A fitted model's guesses for known or invented materials (not first-principles results).

compound & space group & case & method & median speed (heat carriers) [km/s] \\
\hline
Cu4HfTe4 & I-42m & absolute temperature 300 K & ML-r2SCAN+rVV10 & 1.85 \\
Ba2GaTaO6 & Fm-3m & absolute temperature 300 K & ML-DFT (r2SCAN) & 3.02 \\
K2CoO3 & Cmce & absolute temperature 300 K & ML-r2SCAN+U & 2.46 \\
La6ZrSn2Po6S7 & P-1 & absolute temperature 300 K & ML-r2SCAN+rVV10 & 1.63 \\
PtPO3 & P21/c & at 300 K & ML-r2SCAN+rVV10 & 2.04 \\
Zn3Se2S & P3m1 & absolute temperature 300 K & ML-r2SCAN+rVV10 & 2.38 \\
Cs5In5Se10Br2 & Pbca & absolute temperature 300 K & ML-DFT (r2SCAN) & 1.183 \\
YBi2O4Cl & P4/mmm & at 300 K & ML-DFT (r2SCAN) & 2.31 \\
NiMn(CO3)2 & R-3 & absolute temperature 300 K & ML-r2SCAN+U & 3.49 \\
AgCd2GaS4 & I-42m & at 300 K & ML-DFT (r2SCAN) & 1.78 \\
PtSeO & P21/m & absolute temperature 300 K & ML-r2SCAN+rVV10 & 2.57 \\
CdInGaTeSe3 & P1 & at 300 K & ML-r2SCAN+rVV10 & 1.73 \\
chalcopyrite silver aluminum ditelluride & - & absolute temperature 300 K & ML-r2SCAN+rVV10 & 1.55 \\
silver gallium ditelluride (AgGaTe2) & P1 & absolute temperature 300 K & ML-r2SCAN+rVV10 & 1.54 \\
CaZn3Fe4Sb4O16 & P-1 & absolute temperature 300 K & ML-r2SCAN+U & 2.51 \\
CaBeO2 & P21 & absolute temperature 300 K & ML-DFT (r2SCAN) & 4.21 \\